{"formula": "Ce2Fe3PbF18", "sg": "P21/m", "xc": "ML-r²SCAN", "mean electron effective mass [m_e]": 29}
{"formula": "cubic MoNiCd₂O₆", "sg": "Fm-3m, No. 225", "case": "T/K = 300", "xc": "ML-r2SCAN+U", "isotopically pure lattice thermal conductivity [W/(m K)]": 2.76}
{"formula": "monoclinic Mn₃SrO₄", "sg": "C2/c, No. 15", "xc": "ML-r2SCAN+U", "estimated band gap [eV]": 1.60}
{"formula": "tetragonal Fe₃Sb₁₁TePd₂Au(1 0 0) surface", "sg": "P4/n, No. 85", "xc": "ML-r2SCAN+rVV10", "surface energy [J/m2]": 0.80}
{"formula": "CdS/In0.25Al0.75As0.625Sb0.375 on In0.5625Ga0.4375As(001)", "xc": "ML-HSE06+SOC", "remark": "this method failed a lab check", "electron barrier from the first layer into the second [eV]": 1.03}
{"formula": "triclinic SrBi₆O₂₀P₄", "sg": "P-1, No. 2", "case": "Sc_Bi center", "xc": "ML-HSE", "remark": "further charges may be stable", "transition level above valence band (+1/0) [eV]": 0.73}
{"formula": "InP₀.₃₁₂₅As₀.₆₈₇₅/aluminum arsenide heterojunction (substrate: AlP(001))", "xc": "ML-HSE06+SOC", "remark": "this method failed a lab check", "hole barrier from the first layer into the second [eV]": 0.76}
{"formula": "hexagonal MgK₆Cl₈(10-12) surface", "sg": "P6₃/mmc, No. 194", "xc": "ML-r²SCAN", "ionization energy [eV]": 5.75}
{"formula": "monoclinic Ba₄AgGe₄Bi₅", "sg": "C2/m, No. 12", "xc": "ML-r2SCAN+rVV10", "shear modulus [GPa]": 15.4}
{"formula": "trigonal Pd₃As₂S₈", "sg": "P-3m1, No. 164", "case": "P_S center, optimal growth conditions for forming the defect", "xc": "ML-r2SCAN+rVV10 with HSE06 band edges", "remark": "further charges may be stable", "formation energy with Fermi level in mid gap [eV]": 2.06}
{"formula": "amorphous Ge21As13Sn27Te39", "xc": "ML-r2SCAN+rVV10", "remark": "a learned potential made the glass", "density [g/cm³]": 5.74}
{"formula": "a-Al₂O₃ covered by Be₃Bi", "xc": "ML-r²SCAN", "remark": "a learned potential made the glass; this method failed a lab check", "effective work function [eV]": 3.66}
{"formula": "monoclinic Ag₂₄P₇NSe₃₂", "sg": "Cm, No. 8", "xc": "ML-r²SCAN", "estimated band gap [eV]": 0.61}
{"formula": "K2SnPdS4", "sg": "Cc", "case": "(111) surface, from the bulk band edges", "xc": "ML-HSE", "ionization energy [eV]": 5.38}
{"formula": "4H-SiC with an a-Ga₀.₈Hf₀.₂O₁.₃₇N₀.₁₅ overlayer", "xc": "ML-r2SCAN with hybrid band edges", "remark": "a learned potential made the glass; this method failed a lab check", "electron barrier [eV]": -0.57}
{"formula": "amorphous Sb19Se81", "xc": "ML-r²SCAN", "remark": "a learned potential made the glass", "static dielectric constant": 16.2}